Estimates for ideal, clean interfaces

ML-predicted r2SCAN+rVV10 run on Fm-3m Pb(100) on Cmcm LaRh(010) finished: work of separation = 1.6 J/m2
ML-predicted r2SCAN+rVV10 run on Nb3Si2 (110) [P4/mbm] with an In (101) [I4/mmm] overlayer finished: work of separation = 2.6 J/m2
ML-predicted r2SCAN+rVV10 run on C2/m CoGe(100) on Pbcn V2C(110) finished: work of separation = 5.2 J/m2
ML-predicted r2SCAN+rVV10 run on Sr4As2O (101) [I4/mmm] with a SiO2 (101) [P41212] overlayer finished: work of separation = 3 J/m2
ML-predicted r2SCAN+rVV10 run on Pm-3m TbHg(100) on I4/mmm TiAl3(112) finished: work of separation = 2.6 J/m2
ML-predicted r2SCAN+rVV10 run on BaZnOS (011) [Cmcm] with a MnTe (0001) [P63/mmc] overlayer finished: work of separation = 0.7 J/m2
ML-predicted r2SCAN+rVV10 run on Pt2Ge3 (100) [Pnma] with a W (110) [Im-3m] overlayer finished: work of separation = 3.8 J/m2
ML-predicted r2SCAN+rVV10 run on RuAl (110) on Al2SiO5 (101) (andalusite structure) (remark: this method failed a lab check: a work of adhesion's change between two substrates) finished: work of separation = 1 J/m2
ML-predicted r2SCAN+rVV10 run on P63/mmc Ti2GaC(0001) on P-3m1 La2O3(0001) (remark: this method failed a lab check: work of separation) finished: work of separation = 2.2 J/m2
ML-predicted r2SCAN+rVV10 run on HoTl (110) [Pm-3m] with an AcH2 (111) [Fm-3m] overlayer finished: work of separation = 1.5 J/m2
ML-predicted r2SCAN+rVV10 run on BiNbO4 (010) [Pnna] with a SrCO3 (001) [Pnma] overlayer finished: work of separation = 1.3 J/m2
ML-predicted r2SCAN+rVV10 run on P63/mmc Sr(10-10) on Pm-3m YAg(110) finished: work of separation = 1.2 J/m2
ML-predicted r2SCAN+rVV10 run on P63/mmc Ta2GaC(0001) on Pna21 CdP2(100) (remark: this method failed a lab check: work of separation) finished: work of separation = 2.5 J/m2
ML-predicted r2SCAN+rVV10 run on ZnAs (010) [Pbca] with a PaAs2 (001) [P4/nmm] overlayer (remark: this method failed a lab check: work of separation) finished: work of separation = 0.9 J/m2
ML-predicted r2SCAN+rVV10 run on NbSi2 (10-11) [P6222] with an YSi2 (10-11) [P6/mmm] overlayer finished: work of separation = 2.2 J/m2
ML-predicted r2SCAN+rVV10 run on TlBr (110) [Pm-3m] with a CaSnO3 (100) [Pnma] overlayer finished: work of separation = 0.9 J/m2